Values estimated by a neural network for materials that may not exist (not calculations):

W₂SiSe₂S₄ in #187 | ML-r²SCAN and r²SCAN+rVV10 | static dielectric constant 10
C₄H₁₄Cl₂N₂O in #15 | ML-r2SCAN meta-GGA | static dielectric constant 4.7
Sc₃LuO₆ in #146 | ML-r2SCAN meta-GGA | static dielectric constant 18
CaMgH₄ in #36 | ML-r2SCAN meta-GGA | static dielectric constant 13
ordered MgTe₀.₅S₀.₅ in #160 | ML-r²SCAN and r²SCAN+rVV10 | static dielectric constant 7
K₂U₃WO₁₂ in #2 | ML-r²SCAN+U and HSE06 | static dielectric constant 16
ZnInGaTe₂S₂ in #5 | ML-r2SCAN meta-GGA | static dielectric constant 11
K₃AsSe₄ in #161 | ML-r²SCAN and r²SCAN+rVV10 | static dielectric constant 7
K₂NaAlH₆ in #166 | ML-r2SCAN meta-GGA | static dielectric constant 7
Cu₂MnTi₂O₈ in #12 | ML-r²SCAN+U, with HSE06's ε∞ | static dielectric constant 21
MgSb₄O₈ in #137 | ML-r2SCAN meta-GGA | static dielectric constant 16
La₃AuSrSe₇ in #173 | ML-r²SCAN and r²SCAN+rVV10 | static dielectric constant 18
Cu₃VTe₃Se in #160 | ML-r2SCAN meta-GGA | static dielectric constant 10
Ga2BP3O12 in P63/m | ML-r²SCANh | static dielectric constant 6.3
C₁₀H₁₂Br₄CoN₂ in #2 | ML-r²SCAN and r²SCAN+rVV10 | static dielectric constant 4.5
Cs₃RbInIr₃Au₆S₁₁ in #4 | ML-r²SCAN and r²SCAN+rVV10 | static dielectric constant 9
Mg2(SO4)S in P2221 | ML-r²SCAN+rVV10 and PBEsol+U | static dielectric constant 7
YGeS₃ in #14 | ML-r2SCAN meta-GGA | static dielectric constant 16
Ag₂ZnSnF₈ in #2 | ML-r2SCAN meta-GGA | static dielectric constant 7
KGaBiS3 in Cc | ML-r²SCAN+rVV10 | static dielectric constant 15
K3IO5 in Cmcm | ML-r²SCANh | static dielectric constant 8
BaCa₄V₃CuO₁₁ in #2 | ML-r²SCAN and HSE06 | static dielectric constant 25
Ba₃Mg₂Cu₂P₄ in #164 | ML-r2SCAN meta-GGA | static dielectric constant 18
BaSeO3 in P21/c | ML-r2SCAN meta-GGA | static dielectric constant 10
Zn₂Cd₂Se₂SO in #146 | ML-r²SCANh | static dielectric constant 10
Ti₂TcO₆ in #58 | ML-r²SCANh | static dielectric constant 79
KFe₂(PO₄)₂ in #14 | ML-r²SCAN+U and HSE06 | static dielectric constant 8
KNaAlInTe₄ in #13 | ML-r2SCAN meta-GGA | static dielectric constant 12
Al₃In₉GaN₁₃ in #43 | ML-r2SCAN meta-GGA | static dielectric constant 12
Li₃NO₄ in #31 | ML-r2SCAN meta-GGA | static dielectric constant 4.9
AgInGeSe4 in I-4 | ML-r2SCAN meta-GGA | static dielectric constant 11
samarium oxyfluoride (SmOF) in #166 | ML-r2SCAN meta-GGA | static dielectric constant 12